| Formula | Symmetry | Case | Functional | Remark | Result |
|---|---|---|---|---|---|
| film of rhombohedral Sb2Te3(0001) on rhombohedral AlF3(10-14), fit 3 | - | - | ML-r2SCAN+rVV10 with HSE06 band edges | - | valence band lineup (Sb2Te3 measured from AlF3) 7.0 eV |
| β-Al0.75In0.5Ga0.75O3/β-Al0.25Ga1.75O3 on β-In0.25Ga1.75O3(001) | - | - | an ML model of a dielectric-dependent hybrid+SOC | this method failed a lab check | valence band lineup (β-Al0.75In0.5Ga0.75O3 measured from β-Al0.25Ga1.75O3) 0.0 eV |
| WTa2N | P-6m2 | (0001) surface | ML-PBEsol | - | γ_surf 2.7 J/m2 |
| Ba2K3Na4S7Ti | P21, #4 | Cu_i center | ML-r2SCAN with HSE06 band edges | further charges may be stable | (0/+1) thermodynamic transition level above the valence band edge 1.7 eV |
| Al2Mg6Nb2O15Sr3 | P1, #1 | temperature: 300 | ML-r2SCAN | - | r2SCAN-BTE orientationally averaged lattice thermal conductivity at room temperature in the isotopically pure limit 3 W/mK |
| CuAlO2 | R-3m | N on O's site | ML-r2SCAN with HSE06 band edges | further charges may be stable | (-1/0) thermodynamic transition level above the valence band edge 0.8 eV |
| CaHgTe2 | R-3m, #166 | - | ML-r2SCAN+rVV10 | - | formation energy -0.9 eV per atom |
| tetragonal NbAs(001)/hexagonal WSe2(0001) contact | - | - | ML-r2SCAN+rVV10 with HSE06 band edges | this method failed a lab check | electron Schottky barrier 0.5 eV |
| Mg5NiPd4 | P4/mmm | - | ML-r2SCAN | - | formation energy -0.6 eV per atom |
| GeK2Se3 | P-1, #2 | N_Se center | ML-HSE06 | further charges may be stable | (-1/0) thermodynamic transition level above the valence band edge 1.2 eV |
| Ba2S4V | Pnma, #62 | - | ML-r2SCAN | - | predicted energy band gap 0.1 eV |
| rhombohedral RhF3(11-20)/orthorhombic Si2CN4(100) junction | - | - | ML-r2SCAN+rVV10 | this method failed a lab check | work of separation (WoS) 2.1 J/m2 |